Estimates, from a fitted model

# ML-estimated Poisson ratio; ML-estimated formation enthalpy [eV per atom]; ML-estimated maximum zone-centre phonon frequency [cm⁻¹]
FeH14C10N4, 0.27 -0.05 3200
Si0.41Ge0.59, 0.22 -0.03 450
LiBrN4O4, 0.31 -0.30 1900
BCsGeO4, 0.26 -2.35 1100
C2Mo3Ni, 0.28 -0.16 650
Ca0.8Be0.2O, 0.24 -3.23 660
Be0.94Zn0.06, 0.08 -0.03 800
Sr2Cu(AsO4)2, 0.32 -2.15 940
SrNd2Gd2O7, 0.28 -3.65 620
CHf2O9Sm2, 0.31 -3.39 1300
Ni4Sb9.46Sn2.54, 0.28 -0.21 220
tungsten monoxide (WO), 0.31 -1.13 400
ErFeNaO3, 0.29 -2.59 600
H2O2Sr (#164), 0.24 -2.01 3900
Ga0.96Ge0.04, 0.29 -0.04 230
Al2Sn2Sr, 0.26 -0.38 300
Al3InZn6Ag2S13, 0.32 -0.99 470
Br4PSiTi6, 0.24 -1.13 470
MoZrTa, 0.36 -0.13 280
Mn5Si0.91P0.09B2, 0.20 -0.39 630
TiZn, 0.30 -0.23 260
P-3m1 Ba2S5Sb2, 0.28 -1.27 340
Al0.6Si0.2Co6.32W0.88, 0.30 -0.11 330
Zr0.9Hf0.1C0.96, 0.19 -1.07 560
I2Na2O7Pb, 0.28 -1.00 740
Rb4Ta2W3O16, 0.26 -2.55 1000
BiNi3, 0.35 -0.02 230
CTeZr2 (#194), 0.23 -1.14 520
GeH2Mg2O5, 0.27 -2.22 2700
Fe3V2, 0.26 -0.13 340
H7OC6N4, 0.30 -0.02 3400
CdCo2Sb2Zr, 0.29 -0.41 260